Rough figures, taken from calculations and perturbed at random.

Note on Ru migration by the vacancy mechanism in Ti (P63/mmc, hcp, on Ti's site, paired with a vacancy of Ti): vacancy formation energy with approximate r²SCAN is about 1.8 eV.
The approximate r²SCAN number for the vacancy formation energy of V<sub>Ta</sub>-mediated Zn<sub>Ta</sub> diffusion in bcc tantalum is 3.22 eV.
Checked the approximate r²SCAN vacancy formation energy for V<sub>W</sub>-mediated Ga<sub>W</sub> diffusion in bcc tungsten and got about 4.24 eV.
Method: approximate r²SCAN; property: vacancy formation energy; structure: Ti migration by the vacancy mechanism in Pt (Fm-3m, fcc, on Pt's site, paired with a vacancy of Pt) (remark: The lowest form has the vacancy as far from the guest as the definition allows, so they may repel, and be kept together only by the definition); value: 0.4 eV.
For the vacancy formation energy of Ag migration by the vacancy mechanism in Ir (Fm-3m, fcc, on Ir's site, paired with a vacancy of Ir), approximate r²SCAN yields 1.58 eV.
Entry for V<sub>Cu</sub>-mediated Ta<sub>Cu</sub> diffusion in fcc copper: approximate r²SCAN vacancy formation energy = about 1.69 eV.
Applied to Re migration by the vacancy mechanism in Ni (Fm-3m, fcc, on Ni's site, paired with a vacancy of Ni), approximate r²SCAN gives the vacancy formation energy as 1.4 eV.
Using approximate r²SCAN, we find that the vacancy formation energy for Al migration by the vacancy mechanism in Au (Fm-3m, fcc, on Au's site, paired with a vacancy of Au) is about 0.15 eV.
The approximate r²SCAN vacancy formation energy for V<sub>Cu</sub>-mediated Mg<sub>Cu</sub> diffusion in fcc copper is 0.93 eV.
Note that the approximate r²SCAN vacancy formation energy for Ti migration by the vacancy mechanism in Pt (Fm-3m, fcc, on Pt's site, paired with a vacancy of Pt) (remark: The lowest form has the vacancy as far from the guest as the definition allows, so they may repel, and be kept together only by the definition) is 0.2 eV.
We consider V<sub>Ag</sub>-mediated Re<sub>Ag</sub> diffusion in fcc silver (remark: The lowest form has the vacancy as far from the guest as the definition allows, so they may repel, and be kept together only by the definition), for which the approximate r²SCAN vacancy formation energy is about 0.64 eV.
The vacancy formation energy that approximate r²SCAN assigns to V<sub>Mo</sub>-mediated Ga<sub>Mo</sub> diffusion in bcc molybdenum is about 3.59 eV.
The approximate r²SCAN data give the vacancy formation energy for V<sub>Ti</sub>-mediated Ag<sub>Ti</sub> diffusion in hcp titanium as 2.14 eV.
